Estimates for ideal, clean interfaces

Pd₃Te₂ (010) grown on IrGe (001)
functional: ML-r2SCAN+rVV10
W_sep: 2.2 J/m^2

TaGe₂ (101̄0) grown on Mo₃Si (110)
functional: ML-r2SCAN+rVV10
W_sep: 4.93 J/m^2